Estimated by a model fitted to DFT

At the ML-estimated r²SCAN+rVV10 level, hcp Os(10-10) with a β-Ta2N(10-10) overlayer shows a work of interfacial separation of 4.98 J/m^2.